Estimates, from a fitted model

Columns: ML-estimated elastic constant C11 [GPa]; ML-estimated formation enthalpy per atom [eV/atom]; ML-estimated thermal conductivity κ [W/mK]; ML-estimated T_m [K]; ML-estimated shear modulus [GPa]
Gd6Ti6MnTe21Se2 | 78 -1.10 0.69 1314 22.7
NbTiFe | 263 -0.20 15.0 1688 65
LiGaSn | 77 -0.26 5.6 770 30.9
Al0.21B0.79F3 (R-3c, No. 167) | 35.5 -3.29 4.41 464 20.9
Ni2.584Co0.456Al0.88Ta0.08 | 235 -0.38 22.0 1491 80
Pt0.4Rh0.6 | 410 -0.02 105 2060 121
NiIrO3 (R-3, No. 148) | 338 -1.03 8.2 1501 68
Lu3Sc0.8Eu0.2O6 | 263 -3.91 4.46 2508 77
YCu4Ga8 | 166 -0.28 28.4 999 54
Gd0.85La0.15 | 61 -0.08 6.7 1395 20.1
Cd0.9Ag0.1 | 81 -0.02 74 592 15.4
In0.927Te0.9S0.1 | 52 -0.41 0.68 924 16.3
SmCdSbS | 97 -1.16 1.43 1514 25.5
Al0.62Pt3.38 | 327 -0.41 27.1 1725 78
Mo7N | 424 -0.06 20.6 2104 93
Mg0.072Al1.99Zn0.74Fe0.18Ni0.008O4 (Fd-3m, No. 227) | 289 -3.05 7.7 2060 103